Pnma SrSnO3(010) on Pnma Sr2Sn(001) was studied in ML-r2SCAN+rVV10 with HSE06 band edges, where its valence offset (film less substrate) equals -3.78 eV.